Machine-learning estimates, not calculations

Calculations on Se on O's site next to Ti on Zr's site in monoclinic ZrO2 in P21/c with ML-predicted HSE06 (remark: shallow levels aren't counted) yield an ε(2+/0) − E<sub>v</sub> of 1.76 eV. Calculations on the Hf<sub>Al</sub>-Sr<sub>Al</sub> complex in α-Al<sub>2</sub>O<sub>3</sub> in R-3c with ML-estimated HSE06 (remark: shallow levels aren't counted) yield an ε(+/0) − E<sub>v</sub> of 0.81 eV. Calculations on the Nb<sub>Hf</sub>-Te<sub>O</sub> complex in monoclinic HfO<sub>2</sub> in P2<sub>1</sub>/c with ML-HSE06 (remark: shallow levels aren't counted) yield an ε(−/2−) − E<sub>v</sub> of 5.53 eV.